NiCu3Mn4O12 [Im-3], (310) surface, from the bulk band edges | ML-r²SCAN | electron affinity (EA) 5.57 eV
PtCu3Pd4 [C2/m] | ML-r²SCAN | interband ε2 averaged over 800–2500 nm 54.0